Rough figures, taken from calculations and perturbed at random

* hexagonal BN, bromine interstitial migration, charge state -1: approximate r²SCAN E_m in the (0 0 1) plane 0.22 eV